Machine-learning estimates for possibly hypothetical materials (not first-principles results):

compound & space group & system & theory & remark & result \\
\hline
a-Ge-Zr-O (cation ratio Ge:Zr = 56:44) & - & - & ML-r2SCAN+rVV10 & a learned potential made the glass & density 4.7 g/cc \\
Gd3Bi5O12 & Ia-3d & P on O's site & ML-HSE06 & further charges may be stable & acceptor ionization energy (0/−) 2.0 eV \\
SmTiAl3 & I4mm & (100) surface & ML-r2SCAN & - & surface formation energy 1.4 J/m2 \\
amorphous Ge26Sb6As6S62 & - & - & an ML model of a learned potential & - & density 2.9 g/cc \\
InSb & F-43m & Ge on Sb's site & ML-HSE06 & further charges may be stable & acceptor ionization energy (0/−) 0.0 eV \\
amorphous zinc potassium aluminum oxide (Zn0.67K0.22Al0.11O0.945) & - & - & ML-r2SCAN & a learned potential made the glass & εs 10 \\
GaIrRhTi & P4/m & - & ML-r2SCAN & - & K0 234 GPa \\
ErZn12/silicon(111) metal-semiconductor junction & - & - & ML-r2SCAN with HSE06 band edges & this method failed a lab check; 4f levels left out & Ec − EF at the interface 0.5 eV \\
Ag2AsPS4 & P1 & (111) surface, from the bulk band edges & ML-r2SCAN+rVV10 & - & ionisation energy 5.8 eV \\
Ge3KN12Si3TiZr2 & P-4m2 & - & ML-r2SCAN & - & rigidity modulus 65 GPa \\
As3Hf & P21/m & (100) surface & ML-r2SCAN+rVV10 & - & surface formation energy 0.8 J/m2 \\
Al2YZr & Pmmm & (001) surface & ML-r2SCAN & - & surface formation energy 1.4 J/m2 \\
a-Zr-Ni-N-Si (16 at.% Ni, 3 at.% N and 2 at.% Si, balance Zr) & - & - & ML-r2SCAN & a learned potential made the glass & density 6.7 g/cc \\
NbNi31 & I4/mmm & (102) surface & ML-RPBE & - & CO adsorption energy (RPBE) -1.7 eV \\
FeNdSi & P4/nmm & - & ML-PBEsol & - & electron-phonon resistivity at 300 K 84 micro-ohm cm \\
AgF6LiTc & P-31c & (10-12) surface, from the bulk band edges & ML-r2SCAN & - & ionisation energy 7.0 eV \\
a-YSiAlHfON (18.4 at.% Y, 13.4 at.% Si, 6.7 at.% Al, 3.3 at.% Hf, 32.6 at.% O and 25.6 at.% N) & - & - & ML-r2SCAN with HSE06's shift & a learned potential made the glass; this method failed a lab check & estimated Tauc-plot optical bandgap 4.1 eV \\
single-layer hafnium disulfide/zirconium silicon sulfide & - & - & ML-r2SCAN+rVV10 with HSE06 band edges & this method failed a lab check & Ec − EF at the interface 0.3 eV \\
a-P-Se (42 at.% Se, balance P) & - & - & ML-r2SCAN with HSE06's shift & a learned potential made the glass; this method failed a lab check & estimated Tauc-plot optical bandgap 1.6 eV \\
a-MgSiTaON (26.6 at.% Mg, 15.8 at.% Si, 2.7 at.% Ta, 35.2 at.% O and 19.8 at.% N) & - & - & ML-r2SCAN & a learned potential made the glass & energy of formation (E_form) -2.2 eV/atom \\
AsSSe & P2/m & (010) surface & ML-vdW-DF3-opt2 & - & surface formation energy 0.2 J/m2 \\
amorphous Zn47Sn43Ga10 oxide & - & - & ML-r2SCAN+rVV10 & a learned potential made the glass & formation energy relative to the pure elements -1.7 eV/atom \\
ScAu/zinc sulfide (110) metal-semiconductor junction & - & - & ML-r2SCAN with HSE06 band edges & this method failed a lab check & Ec − EF at the interface 1.0 eV \\
a-Te-Se-Ge-Si (28 at.% Se, 16 at.% Ge and 8 at.% Si, balance Te) & - & - & ML-r2SCAN+D3 & a learned potential made the glass & estimated gap without tail states 1.2 eV \\
Hf4N6NiO8 & I-42d & - & ML-r2SCAN & - & rigidity modulus 38 GPa \\
GdSi on Ge(001) & - & - & ML-r2SCAN with HSE06 band edges & this method failed a lab check; 4f levels left out & Ec − EF at the interface 0.3 eV \\
AlInAs2(001) [zincblende (100)] covered by samarium(0001) & - & - & ML-r2SCAN+rVV10 with HSE06 band edges & this method failed a lab check; 4f levels left out & Ec − EF at the interface 0.5 eV \\
amorphous Si72Y28 oxide & - & - & ML-r2SCAN & a learned potential made the glass & energy of formation (E_form) -3.1 eV/atom \\
AlCs2H6Na & Fm-3m & - & ML-r2SCAN & - & effective mass (holes) 1.4 mₑ \\
AuNiSc4 & I422 & - & ML-r2SCAN & - & K0 85 GPa \\
amorphous aluminum hafnium silicon zirconium oxide (Al0.36Hf0.29Si0.23Zr0.12O1.82) & - & - & ML-r2SCAN+rVV10 & a learned potential made the glass & density 5.3 g/cc \\
Ge3IrLa3 & C2/m & - & ML-r2SCAN & - & estimated energy gap 0.0 eV \\